Calculated results with some random noise added

Within approximate HSE, a defect pair of Mg substituting for Si and Ge substituting for Si in 4H-SiC (P6₃mc) is found to have a (0/−) acceptor level above the valence band of 0.9 eV.